Estimates from a network trained on simulations for possibly hypothetical materials (not simulated directly):

amorphous Si0.88Al0.12O1.94 | ML-r2SCAN with HSE06's shift (remark: a learned potential made the glass; this method failed a lab check) | predicted Tauc gap 7.35 eV
amorphous Si0.15Sb0.25Te0.35Se0.25 | ML-r2SCAN with HSE06's shift (remark: a learned potential made the glass; this method failed a lab check) | predicted Tauc gap 1.13 eV
amorphous Si0.63Y0.29B0.08O1.815 | ML-r2SCAN with HSE06's shift (remark: a learned potential made the glass; this method failed a lab check) | predicted Tauc gap 6.58 eV
amorphous Ge0.17Te0.14Se0.69 | ML-r2SCAN with HSE06's shift (remark: a learned potential made the glass; this method failed a lab check) | predicted Tauc gap 1.37 eV
amorphous Ge13Se58S29 | ML-r2SCAN with HSE06's shift (remark: a learned potential made the glass; this method failed a lab check) | predicted Tauc gap 1.83 eV
amorphous W0.53Al0.37Ga0.06Zn0.04O2.275 | ML-r2SCAN with HSE06's shift (remark: a learned potential made the glass; this method failed a lab check) | predicted Tauc gap 4.30 eV
amorphous P0.86Zn0.14O2.29 | ML-r2SCAN with HSE06's shift (remark: a learned potential made the glass; this method failed a lab check) | predicted Tauc gap 6.75 eV
amorphous ZrInOxNy (Zr:In = 51:49, O:N = 70:30) | ML-r2SCAN with HSE06's shift (remark: a learned potential made the glass; this method failed a lab check) | predicted Tauc gap 2.79 eV
amorphous Ge0.31Si0.56S0.13 | ML-r2SCAN with HSE06's shift (remark: a learned potential made the glass; this method failed a lab check) | predicted Tauc gap 1.04 eV
amorphous Mg0.42Pb0.34Ge0.12Zr0.12O1.24 | ML-r2SCAN with HSE06's shift (remark: a learned potential made the glass; this method failed a lab check) | predicted Tauc gap 3.41 eV
amorphous Hf0.42Al0.27Zr0.2Si0.11O1.865 | ML-r2SCAN with HSE06's shift (remark: a learned potential made the glass; this method failed a lab check) | predicted Tauc gap 5.51 eV
amorphous B30Si24Se15Te31 | ML-r2SCAN with HSE06's shift (remark: a learned potential made the glass; this method failed a lab check) | predicted Tauc gap 1.36 eV
a-Ta16.5W7.6Zr3.9O71.9 | ML-r2SCAN with HSE06's shift (remark: a learned potential made the glass; this method failed a lab check) | predicted Tauc gap 4.24 eV
amorphous Si37Al35B21Zn7 oxide | ML-r2SCAN with HSE06's shift (remark: a learned potential made the glass; this method failed a lab check) | predicted Tauc gap 5.91 eV
amorphous Si0.35Ge0.32Al0.29Sr0.04O1.815 | ML-r2SCAN with HSE06's shift (remark: a learned potential made the glass; this method failed a lab check) | predicted Tauc gap 5.25 eV
amorphous Y0.68Zr0.32O1.66 | ML-r2SCAN with HSE06's shift (remark: a learned potential made the glass; this method failed a lab check) | predicted Tauc gap 5.28 eV
amorphous Pd72Al26Ni2 oxynitride with 18% N | ML-r2SCAN with HSE06's shift (remark: a learned potential made the glass; this method failed a lab check) | predicted Tauc gap 3.04 eV
amorphous Sc0.67B0.2Ti0.13O1.565 | ML-r2SCAN with HSE06's shift (remark: a learned potential made the glass; this method failed a lab check) | predicted Tauc gap 4.56 eV
amorphous Sc0.78Bi0.22O1.5 | ML-r2SCAN with HSE06's shift (remark: a learned potential made the glass; this method failed a lab check) | predicted Tauc gap 3.91 eV
amorphous Ge0.49Te0.37Se0.14 | ML-r2SCAN with HSE06's shift (remark: a learned potential made the glass; this method failed a lab check) | predicted Tauc gap 0.43 eV
amorphous W0.9Y0.1O2.85 | ML-r2SCAN with HSE06's shift (remark: a learned potential made the glass; this method failed a lab check) | predicted Tauc gap 4.06 eV
a-Ti10.5Ta10.2Y7.6Zr4.6O67.1 | ML-r2SCAN with HSE06's shift (remark: a learned potential made the glass; this method failed a lab check) | predicted Tauc gap 4.40 eV
amorphous Ta53Zr30Mn17 oxide | ML-r2SCAN with HSE06's shift (remark: a learned potential made the glass; this method failed a lab check) | predicted Tauc gap 4.30 eV
amorphous AlMgOxNy (Al:Mg = 92:8, O:N = 50:50) | ML-r2SCAN with HSE06's shift (remark: a learned potential made the glass; this method failed a lab check) | predicted Tauc gap 4.04 eV